Estimates, from a fitted model

compound | ML-estimated band gap [eV]
Na₀.₉₆K₀.₀₄GaGe₃Se₈ = 2.4
K₂Ta₁₄.₂₅Zn₀.₇₅O₃₂ = 1.3
HfS₁.₉₇Te₀.₀₃ = 1.8
ZnH18I2O9 = 4.6
Ga₂H₁₂N₂O₃Se₇ (No. 4) = 2.6
K₃La₀.₉₉Ce₀.₀₁Nb₂O₈ = 4.7
ordered GaBr₀.₅I₀.₅O = 3.4
Ge0.2Pb0.9Se0.8S0.1 = 0.58
Y0.06Be3Bi1.94 = 0.32
Br₃Rh = 1.5
C₄H₅NS₂.₇O₀.₃ = 2.1
LiTe (No. 123) = 1.1
Bi₃NO₁₁S₂ = 3.6
TmV2PrO8 = 3.4
SnSi₁.₅Ge₁.₅Te₄ = 0.64
BiO₃Tl = 1.9